Values estimated by a neural network for possibly hypothetical materials (not calculations)

compound	space group	functional	result
monoclinic GaMoO2(OH)2	P2_1, no. 4	ML-HSE06, on the structure from r²SCAN+U	high-frequency dielectric constant 4.09
monoclinic Na2FeMoO4	P2/m, no. 10	ML-r²SCAN+U and HSE06	high-frequency dielectric constant 4.44
rhombohedral Ca3AgSbO6	R-3c, no. 167	ML-HSE06	high-frequency dielectric constant 3.63
rhombohedral Na4TaNb3O12	R3, no. 146	ML-r2SCAN	high-frequency dielectric constant 4.53
rhombohedral LiSc2TaO6	R3, no. 146	ML-HSE06	high-frequency dielectric constant 4.02
orthorhombic MgAgF5·2H2O	Imma, no. 74	ML-r2SCAN	high-frequency dielectric constant 2.32
hexagonal Ce3NiAsS7	P6_3, no. 173	ML-r²SCAN and HSE06	high-frequency dielectric constant 6.71
rhombohedral Na3VO4·3H2O	R3, no. 146	ML-HSE06	high-frequency dielectric constant 2.51
rhombohedral LiSr3RuO6	R-3c, no. 167	ML-HSE06	high-frequency dielectric constant 4.26
rhombohedral MgSc2HfSe6	R3, no. 146	ML-HSE06	high-frequency dielectric constant 7.83
monoclinic RbBaPaSe4	C2/m, no. 12	ML-r2SCAN	high-frequency dielectric constant ε_∞ (r2SCAN) 5.59
SnGe4O9	C2	ML-HSE06	high-frequency dielectric constant 3.59
cubic SiAs4Se8	F-43m, no. 216	ML-r2SCAN	high-frequency dielectric constant ε_∞ (r2SCAN) 12.8
monoclinic Ga2CrMoO6	C2/c, no. 15	ML-r²SCAN+U and HSE06	high-frequency dielectric constant 4.30
orthorhombic Na2AgAs	Cmcm, no. 63	ML-r2SCAN	high-frequency dielectric constant 9.6
tetragonal Ra2PoO4	I4/mmm, no. 139	ML-r2SCAN	high-frequency dielectric constant 6.58
triclinic CaMn16O32	P1, no. 1	ML-HSE06, on the structure from r²SCAN+U	high-frequency dielectric constant 5.73
triclinic Li4CrNi2Mo3O16	P-1, no. 2	ML-HSE06, on the structure from r²SCAN+U	high-frequency dielectric constant 3.65
cubic SrLaAlGeO6	F-43m, no. 216	ML-r2SCAN	high-frequency dielectric constant ε_∞ (r2SCAN) 4.09
monoclinic Sr2ZrMoO6	P2_1/c, no. 14	ML-HSE06	high-frequency dielectric constant 4.84
trigonal KCuTe2	P321, no. 150	ML-r²SCAN and r²SCAN+rVV10	high-frequency dielectric constant 11.6
monoclinic BaYPuO6	C2, no. 5	ML-r2SCAN	high-frequency dielectric constant ε_∞ (r2SCAN) 4.23
CsVOF3	Pbam	ML-HSE06	high-frequency dielectric constant 2.43
CdGa4Ag2GeSe10S4	P-1	ML-HSE06, on the structure from r²SCANh	HSE06 electronic dielectric constant 6.21